Machine-learning estimates, not calculations

surrogate r2SCAN+rVV10 gives an I4/mmm Gd2BiO2 (101)/P6322 nickel nitride (0001) junction a W_sep of 1.96 J m-2.
surrogate r2SCAN+rVV10 gives P-3m1 TiSe2(0001) on P-3m1 Mg3Nb6O11(0001) (remark: this method failed a lab check: work of separation) a W_sep of 1.28 J m-2.
surrogate r2SCAN+rVV10 predicts that a Pm-3m ruthenium aluminide (111)/Cmcm zirconium digermanide (001) junction has a W_sep of 3.75 J m-2.
surrogate r2SCAN+rVV10 predicts that an I4/mmm titanium trialuminide (112)/Im-3m lithium (100) junction has a W_sep of 1.52 J m-2.
surrogate r2SCAN+rVV10 predicts that a P63/mmc technetium (0001)/Pnma Sr3SiO (100) junction (remark: this method failed a lab check: work of separation) has a W_sep of 1.69 J m-2.
surrogate r2SCAN+rVV10 gives a Fm-3m vanadium nitride (100)/P63/mmc palladium monotelluride (0001) junction a W_sep of 1.49 J m-2.
surrogate r2SCAN+rVV10 predicts that R-3m KLaS2(10-14) on I41/amd NbBO4(110) has a W_sep of 0.48 J m-2.
surrogate r2SCAN+rVV10 predicts that niobium pentoxide (110) (B-type pentoxide structure) with a cerium (111) overlayer (remark: this method failed a lab check: a work of adhesion's change between two substrates) has a W_sep of 2.66 J m-2.
surrogate r2SCAN+rVV10 predicts that an I41/amd scandium vanadate (101)/P63/mmc molybdenum ditelluride (0001) junction has a W_sep of 0.36 J m-2.
surrogate r2SCAN+rVV10 gives an I41/amd gadolinium vanadate (110)/Pmc21 AlGaN2 (010) [wurtzite (10-10)] junction a W_sep of 1.02 J m-2.
surrogate r2SCAN+rVV10 predicts that a Fm-3m thorium monoselenide (100)/P63/mmc carbon (0001) junction has a W_sep of 0.37 J m-2.
surrogate r2SCAN+rVV10 gives a Fm-3m iridium (110)/Pnma germanium selenide (100) junction (remark: this method failed a lab check: work of separation) a W_sep of 2.78 J m-2.
surrogate r2SCAN+rVV10 gives Pm-3m CuAu3(111) on Fd-3m LaRh2(111) a W_sep of 3.12 J m-2.
surrogate r2SCAN+rVV10 gives a Fm-3m terbium arsenide (100)/P63/mmc tungsten disulfide (0001) junction (remark: this method failed a lab check: work of separation) a W_sep of 0.42 J m-2.
surrogate r2SCAN+rVV10 predicts that an I4/mmm TiGa3 (112)/P63/mmc ruthenium (0001) junction has a W_sep of 4 J m-2.
surrogate r2SCAN+rVV10 predicts that R-3m LiPb(01-12) on Fm-3m Co2MnSi(111) has a W_sep of 2.34 J m-2.